Machine-learning estimates for known or invented materials (not first-principles results).

Compound; Method; Estimated band gap of Zn0.3125Mg0.6875S0.0625Se0.9375 [eV]
interface of In0.3125Ga0.6875As with Zn0.3125Mg0.6875S0.0625Se0.9375, (001) orientation, at the in-plane lattice constant of InP; ML-HSE06 + SOC; 2.97